A fitted model's guesses (not simulated directly):

- PbCO3 in Pnma, No. 62, substitutional barium impurity at the oxygen site (Ba_O), growth conditions giving the lowest defect formation energy: ML-r2SCAN with HSE06 band edges (remark: further charges may be stable) energy of defect formation with the Fermi level at the gap centre 3.94 eV
- BaSr2V2O8 in R-3m, No. 166, (01-18) slab: ML-RPBE COOH adsorption energy (RPBE) 0.35 eV
- CuCo4O5 in I41md, No. 109: ML-r²SCAN electronic part of the relative permittivity (ε_el) 7.55
- Cu3S4 in Ama2, No. 40: ML-r²SCAN plasma frequency ω_p 2.77 eV
- Sb(0001) bonded to YVO4(100): ML-r2SCAN+rVV10 with HSE06 band edges barrier height Φ_Bn 0.39 eV
- V4Mn2Ga3C3 in P21/m, No. 11: ML-r²SCAN plasma frequency ω_p 2.12 eV
- Cu in Fm-3m, dilute Ir solute: ML-r²SCAN ΔH_sol (elemental solute reference) 0.34 eV
- Ba2Cu2HfS5 in C2/m, No. 12: ML-r²SCAN hole effective mass m_h* 0.89 m_e